ML estimates for materials that may not exist

Q: What does ML-r²SCAN+rVV10 give for YScS₃ [C2]?
A: The directionally averaged lattice thermal conductivity κ_l at 300 K for a monoisotopic composition (Peierls–Boltzmann equation, r2SCAN) is 3.7 W/mK.

Q: What does ML-r²SCAN give for Cu₂GeTeO₂ [Imm2]?
A: The directionally averaged lattice thermal conductivity κ_l at 300 K for a monoisotopic composition (Peierls–Boltzmann equation, r2SCAN) is 2.88 W/mK.

Q: What does ML-r²SCAN give for Sc₂Mg₄O₉ [P3̄c1]?
A: The directionally averaged lattice thermal conductivity κ_l at 300 K for a monoisotopic composition (Peierls–Boltzmann equation, r2SCAN) is 9.7 W/mK.

Task: estimate the ML-r²SCAN+U result for BaTi₂CrO₇ [P3̄m1] (300 K).
Answer: lattice thermal conductivity without isotope scattering 3.6 W/mK

Task: estimate the ML-r²SCAN result for Pd₂SnO₆ [C2/m] (temperature: 300).
Answer: directionally averaged lattice thermal conductivity κ_l at 300 K for a monoisotopic composition (Peierls–Boltzmann equation, r2SCAN) 60 W/mK

Q: What does ML-r²SCAN+rVV10 give for LiInSnSe₄ [I4̄]?
A: The directionally averaged lattice thermal conductivity κ_l at 300 K for a monoisotopic composition (Peierls–Boltzmann equation, r2SCAN) is 3.6 W/mK.

Task: estimate the ML-r²SCAN result for Sr2Am7Ti12Bi7O48 [Amm2] (at 300 K).
Answer: lattice thermal conductivity without isotope scattering 2.03 W/mK

Q: What does ML-r²SCAN+rVV10 give for Rb₂AgVSe₄ [Fddd] (300 K)?
A: The lattice thermal conductivity without isotope scattering is 0.43 W/mK.

Task: estimate the ML-r²SCAN result for Pr₂Hf₂S₇ [Fd3̄m] (300 K).
Answer: lattice thermal conductivity without isotope scattering 1.63 W/mK

Task: estimate the ML-r²SCAN+rVV10 result for ZnCd₃Te₄ [Amm2].
Answer: directionally averaged lattice thermal conductivity κ_l at 300 K for a monoisotopic composition (Peierls–Boltzmann equation, r2SCAN) 4.2 W/mK

Q: What does ML-r²SCAN+rVV10 give for MgAl₂Te₃Se [P1] (300 K)?
A: The lattice thermal conductivity without isotope scattering is 6.1 W/mK.

Task: estimate the ML-r²SCAN result for Ac2CuS4 [P21/c] (at 300 K).
Answer: lattice thermal conductivity without isotope scattering 0.73 W/mK